Surrogate-model predictions for known or invented materials (not first-principles results)

We ran ML-r2SCAN+rVV10 on the ZrC(100)/1L h-BN contact and found that its unrelaxed work of separation W_sep is 0.36 J/m^2. We ran ML-r2SCAN meta-GGA on amorphous Co0.74Cr0.15W0.11 (remark: a learned potential made the glass) and found that its energy of formation is 0.25 eV atom⁻¹. When a H interstitial (H_i) in tungsten(VI) oxide (WO3) (space group P21/c, #14) is calculated with ML-HSE06 hybrid DFT (remark: further charges may be stable), the E(+/0) - E_VBM is 3.02 eV. When HfTaDyN (space group R-3m) is calculated with ML-r2SCAN meta-GGA (remark: 4f levels left out), the predicted band-gap energy is 0.00 eV.